Surrogate-model predictions

Calculations on P-3m1 lanthanum oxide (0001) on top of Fm-3m terbium nitride (100) with ML-estimated r²SCAN+rVV10 yield an interface separation energy of 1.18 J m⁻².

Calculations on Pbcn divanadium carbide (110) on top of Ia-3 lutetium oxide (110) with ML-estimated r²SCAN+rVV10 (remark: this method failed a lab check: work of separation) yield an interface separation energy of 2.88 J m⁻².

Calculations on K(110) on TaSi2(10−11) (C40 structure) with ML-estimated r²SCAN+rVV10 (remark: this method has passed no lab check, and failed one on pairs that react) yield a work of interfacial separation per unit area of 1.02 J m⁻².

With ML-estimated r²SCAN+rVV10, we obtain for Pm-3m MgPd(110) on top of P42/nmc hafnium oxide (101) (remark: this method failed a lab check: work of separation) an interface separation energy of 1.22 J m⁻².

With ML-estimated r²SCAN+rVV10, we obtain for Pnma chrome carbide (001) on top of P4/nmm lanthanum fluorosulfide (101) (remark: this method failed a lab check: work of separation) an interface separation energy of 1.71 J m⁻².

Calculations on R-3 nickel titanate (0001) on top of Fm-3m lithium oxide (111) with ML-estimated r²SCAN+rVV10 yield an interface separation energy of 1.73 J m⁻².

With ML-estimated r²SCAN+rVV10, we obtain for P6/mmm hafnium diboride (11-20) on top of P63/mmc thulium(10-10) an interface separation energy of 4.5 J m⁻².

With ML-estimated r²SCAN+rVV10, we obtain for P4/mmm titanium aluminide (110) on top of P-4m2 Si3Ge(112) [diamond structure (110)] (remark: this method failed a lab check: work of separation) an interface separation energy of 2.69 J m⁻².

With ML-estimated r²SCAN+rVV10, we obtain for C2/m tantalum diantimonide (10-1) on top of Fm-3m calcium oxide (100) (remark: this method failed a lab check: work of separation) an interface separation energy of 0.47 J m⁻².

Calculations on Fd-3m LaNi2(100) on I-4 ZnGa2S4(100) with ML-estimated r²SCAN+rVV10 (remark: this method failed a lab check: work of separation) yield an interface separation energy of 2.02 J m⁻².

With ML-estimated r²SCAN+rVV10, we obtain for P4/nmm thulium oxyiodide (001) on top of R-3m strontium nitride bromide (10-14) an interface separation energy of 0.4 J m⁻².

Calculations on I4/mmm tungsten disilicide (001) on top of Fd-3m magnesium scandium sulfide (100) with ML-estimated r²SCAN+rVV10 (remark: this method failed a lab check: work of separation) yield an interface separation energy of 1.14 J m⁻².